formula  symmetry  theory  result
Sr2Ca4Mg6Al3In3Pt12  P-4m2  ML-r2SCAN meta-GGA  volume-normalized absorption cross section of a small nanosphere in water (700–1350 nm) 4.57 μm²/μm³
V4Te3  R-3m  ML-r2SCAN+rVV10  Debye temperature θ<sub>D</sub> from the average phonon frequency 324 K
monoclinic Ba<sub>6</sub>Te<sub>3</sub>SeS<sub>2</sub>  C2/m  ML-r2SCAN+rVV10  cell volume per atom 38.2 Å³ per atom
trigonal LaNiClO<sub>6</sub>  P312  ML-r2SCAN meta-GGA  bandgap calculated with spin–orbit coupling (SOC) 1.72 eV
triclinic PbRh<sub>2</sub>Te<sub>3</sub> (lead rhodium telluride)  P1  ML-rev-vdW-DF2  density of states at the Fermi level 0.273 per eV per atom
tetragonal Ti<sub>2</sub>PdPtCu<sub>2</sub>Ga<sub>2</sub>  P-4m2  ML-r2SCAN meta-GGA  product of resistivity and electron mean free path along the most favourable axis 23.7 ×10⁻¹⁶ Ω m²
rhombohedral intermetallic Cr<sub>5</sub>Fe<sub>7</sub>Co<sub>12</sub>  R32  ML-r2SCAN meta-GGA  Re(ε) at 633 nm -2.7
monoclinic Sc<sub>6</sub>Sb<sub>5</sub>Te  C2/m  ML-r2SCAN+rVV10  volume-normalized absorption cross section of a small nanosphere in water (400–700 nm) 12.4 μm²/μm³
Sc4N2Se3  P1  ML-r2SCAN meta-GGA  binding energy of the electron polaron 93 meV
monoclinic Sr<sub>4</sub>ZrSc<sub>2</sub>WO<sub>12</sub>  P2<sub>1</sub>/c  ML-r2SCAN meta-GGA  stiffness coefficient c<sub>11</sub> 265 GPa
V3Zn3GaAu  P4mm  ML-r2SCAN meta-GGA  stiffness coefficient c<sub>11</sub> 193 GPa
C1 Ce1 Mn3  #221  ML-r2SCAN meta-GGA  θ<sub>D</sub> 398 K